{"formula": "amorphous Hf0.7Sc0.3O1.13N0.48 on InAlAs2", "xc": "ML-r2SCAN with hybrid band edges", "remark": "a learned potential made the glass; this method failed a lab check", "electron tunneling barrier [eV]": 1.31}
{"formula": "amorphous BYO3 on GaN", "xc": "ML-r2SCAN with hybrid band edges", "remark": "a learned potential made the glass; this method failed a lab check", "electron tunneling barrier [eV]": 2.71}